Predictions of a model fitted to DFT (not simulated directly)

Ba on InGaP2(001); ML-r²SCAN; specific interfacial energy -2.19 J m-2
ScSn<sub>2</sub>–BeTe(001) interface; ML-r²SCAN; specific interfacial energy -0.09 J m-2
Rh<sub>2</sub>Sb–GaSb(110) interface; ML-r²SCAN; specific interfacial energy 0.20 J m-2
CoAl–InAs(110) interface; ML-r²SCAN; specific interfacial energy 1.43 J m-2